Machine-learning estimates for known or invented materials.

Calculations on the Hg_K defect in tetragonal HgK2GeTe4 (I-42m) (at the chemical potential limit most favorable to the defect) with ML-r²SCAN+rVV10 with HSE06 band edges (remark: further charges may be stable) yield a defect formation energy at the valence band maximum (q = +1) of 0.1 eV.
With ML-r²SCAN+U, we obtain for monoclinic Fe2TeHOF (P2_1/c) an E(VB) − E(VB−1) in the spin channel of the valence-band maximum of 0.01 eV.
Calculations on tetragonal magnesium tin arsenide (MgSnAs2) (I-42d) with ML-r²SCAN+rVV10 yield a vibrational Helmholtz energy A_vib at 100 K of 27 meV atom⁻¹.
Calculations on BaAg3Au9 (C2/m) with ML-r2SCAN yield a Q_LSP (−ε′/ε″) at 633 nm of 1.2.